Formula, Symmetry, Functional, Remark, Estimated Eg [eV]
MgZnPtO4, Imma, ML-HSE06 hybrid DFT, -, 2.85
Cr2CoAg7O3F17, P6/mmm, ML-HSE06 hybrid DFT, -, 0.00
K2LiMnO4, C2/m, ML-DD-r2SCANH with spin-orbit coupling, -, 5.19
RuSi15C16, Cm, ML-HSE06 hybrid DFT, -, 1.91
Ba2Y2CuPtO8, Pnma, ML-HSE06 hybrid DFT, -, 3.07
cubic double perovskite Sr2MgMoO6, -, ML-HSE06 hybrid DFT, -, 3.39
Pr2Te4O15, R-3c, ML-HSE06 hybrid DFT, 4f levels left out, 3.76
LiAgV2O4F4, P2/c, ML-HSE06 hybrid DFT, -, 3.07
C8H10N2O4, P-1, ML-HSE06 hybrid DFT, -, 4.21
Fe2Se6SO4, P1, ML-HSE06 hybrid DFT, -, 1.40
PbSn2S6, P-31m, ML-DD-r2SCANH with spin-orbit coupling, -, 1.44
SrHg2Sb6PbO14F10, Pmn21, ML-HSE06 hybrid DFT, -, 2.86
K2MnBr5, I4mm, ML-HSE06 hybrid DFT, -, 0.93
Sr2PtSbN, P4/mmm, ML-HSE06 hybrid DFT, -, 0.00
Ca2BN, C2/m, ML-HSE06 hybrid DFT, -, 0.00
KPu4Br4F9, P-3m1, ML-HSE06 hybrid DFT, -, 2.79
perovskite YbCoO3, -, ML-HSE06 hybrid DFT, -, 3.37
Cd3Se2F2, I213, ML-HSE06 hybrid DFT, -, 2.16
Sc31NbO64, Cm, ML-HSE06 hybrid DFT, -, 4.79
Sr3C14O3, Pc, ML-HSE06 hybrid DFT, -, 0.05
C13H8N2OTe, C2, ML-HSE06 hybrid DFT, -, 2.45
Cs2SmBr5, Pnma, ML-HSE06 hybrid DFT, 4f levels left out, 5.13
SnGe2Si, I-42d, ML-HSE06 hybrid DFT, -, 0.92
Ti9In3Co4Ni2, Cc, ML-HSE06 hybrid DFT, -, 0.00